Machine-learning estimates.

formula, space group, theory, remark, result
"amorphous SiO2/HfO2 with a mixed-oxide dipole layer (75% Lu, 25% La)", -, ML-DFT-r2SCAN, a learned potential made the glass; this method failed a lab check; the HfO2 is largely crystalline, threshold shift -0.348 V
"amorphous SiO2/HfO2 with a mixed-oxide dipole layer (75% Ti, 25% Li)", -, ML-DFT-r2SCAN, a learned potential made the glass; this method failed a lab check; the HfO2 is largely crystalline, threshold shift -0.415 V
"a-Al2O3–Ga3Nb interface, with 4.5 interfacial O atoms per nm²", -, ML-DFT-r2SCAN, a learned potential made the glass; this method failed a lab check, effective work function 4.70 eV
Y3Mg3RhGa2, No. 189, ML-DFT-r2SCAN, -, predicted band gap 0.00 eV